Machine-learning estimates, not calculations

C (space group Fd-3m, cubic), Zn diffusing interstitially, diamond-cubic, +1 charge state by estimated HSE06 → migration barrier 0.91 eV
GaSb (space group F-43m), Na migration by the vacancy mechanism, zinc-blende, on Ga's site, paired with a vacancy of Ga, charge +1 by ML-HSE06 → migration barrier 1.67 eV
SiC (space group P63mc, hexagonal), C-vacancy-assisted migration of C-site Lu, 4H, -1 charge state by surrogate HSE06 → migration barrier 5.03 eV
GeO2 (space group P42/mnm, tetragonal), Fe diffusing interstitially, rutile, neutral by ML-estimated r2SCAN → migration barrier 0.42 eV
ZnTe (space group F-43m), Ti migration by the vacancy mechanism, zinc-blende, on Zn's site, paired with a vacancy of Zn, charge 0 by ML-estimated r2SCAN → migration barrier 1.41 eV
ZrSiO4 (space group I41/amd, tetragonal), Cl diffusing interstitially, zircon-type, +3 charge state by ML-HSE06 → migration barrier 1.37 eV
CdTe (space group F-43m), S migration by the vacancy mechanism, zinc-blende, on Te's site, paired with a vacancy of Te, charge +2 by ML-r2SCAN → migration barrier 1.14 eV
GaP (gallium phosphide), Zr diffusing interstitially, +1 charge state by ML-estimated HSE06 → migration barrier 1.98 eV
GaN (gallium nitride), Cr diffusing interstitially, +1 charge state by ML-predicted HSE06 → migration barrier 1.46 eV
ZnS (zinc sulfide) (space group F-43m, cubic), Se diffusing interstitially, zinc-blende, neutral by ML-estimated r2SCAN → migration barrier 0.8 eV
MoS2 (molybdenum sulfide) (space group P63/mmc, hexagonal), Nb diffusing interstitially, bulk 2H, +3 charge state by surrogate HSE06 → migration barrier 1.45 eV
YF3 (yttrium fluoride) (space group Pnma, orthorhombic), Co diffusing interstitially, orthorhombic, neutral by ML-estimated r2SCAN → migration barrier 0.77 eV